These calculated values have been blurred a little, so none is exact

monoclinic HfO2 (P21/c), Y on Hf's site next to a vacancy of O by approximate DFT-HSE06 → pairing energy for Fermi energy at the conduction band edge (energy released on pairing) -0.26 eV